Properties predicted by machine learning for known or invented materials

rhombohedral K₄Zr₃Sn₈ [No. 166]
functional: ML-HSE
predicted bandgap: 0.08 eV

CsRbSe6S4 [P21/c], at 300 K
functional: ML-r2SCAN+rVV10
κL (isotopically pure): 0.34 W m⁻¹ K⁻¹

monoclinic Cs₁₃Ti₃Co₄F₃₀ [No. 14]
functional: ML-r2SCAN+U
remark: without LO-TO splitting
ω_max(Γ): 572 cm-1

cubic Fe₄O(100) surface [No. 221]
functional: ML-r²SCAN
adsorption energy E_ads of H at the r2SCAN level: -0.57 eV